A machine-learned model estimated all of the following values to approximate the stated functional; they are not calculations or measurements. Some random noise has been added.

With surrogate r²SCAN, the dopant segregation energy for a single Be atom replacing Si at the buried interface of Ni3Sb-covered Si(100) (remark: an idealized interface) is about -1.9 eV.
[surrogate r²SCAN] The best-site segregation energy (interface minus semiconductor interior) for one F atom in an interstitial position located at the Si3Ge(001)/a-Y2Zr2O7 boundary (remark: an idealized interface; a learned potential made the glass) is -1.8 eV.
Going by surrogate r²SCAN, the interface segregation energy for an interstitial W atom at the Ge(110) face beneath a layer of Sb (arsenic type) (remark: an idealized interface) should be about -1.24 eV.
According to surrogate r²SCAN, the segregation energy (energy change on moving the dopant from inside the semiconductor to its most stable interface site) for Ga on a host lattice site at the buried interface of CaPb3 (relaxed from COD 5910096)-covered Si(100) (remark: an idealized interface) equals about -1.01 eV.
For reference, the surrogate r²SCAN best-site segregation energy for Bi at a site normally held by Si in the interfacial region of YAu/Si(110) (remark: an idealized interface) is about -1.8 eV.
As for one Al atom in an interstitial position at the interface of Ge(111) with an overlayer of LaPt5 (remark: an idealized interface), the segregation energy (dopant energy at the best interface site minus that inside the semiconductor) with surrogate r²SCAN comes out at about -3.51 eV.
With the surrogate r²SCAN functional, the segregation energy per dopant atom for the Ti interstitial at the Si(110) face beneath a layer of Y (remark: an idealized interface) works out to -2.79 eV.
In the surrogate r²SCAN description of the ScB2/Si(100) heterointerface hosting substitutional B on the Si site (remark: an idealized interface), the bulk-to-interface segregation energy is -0.78 eV.
Going by surrogate r²SCAN, the segregation energy per dopant atom for Cr3Si on SiGe(100) with the N-on-Si substitution at the interface (remark: an idealized interface) should be -3.3 eV.
In this work, the energy of segregation (dopant at the optimal interface site minus dopant in the semiconductor) for Se at a site normally held by Si at the interface of SiGe(100) with an overlayer of Sr5Ge3 (relaxed from COD 8101451) (remark: an idealized interface) at the surrogate r²SCAN level is -1.4 eV.
Using surrogate r²SCAN, we find that the interface segregation energy (referenced to the dopant inside the semiconductor, negative if the best interface site attracts it) for Pt at an interstitial site at the buried interface of Ir (fcc)-covered Si(111) (remark: an idealized interface) is -2.6 eV.
The surrogate r²SCAN interfacial segregation energy for an extra Ni atom between lattice sites at the boundary between SiGe(100) and a film of TiGe2 (remark: an idealized interface) is -1.3 eV.
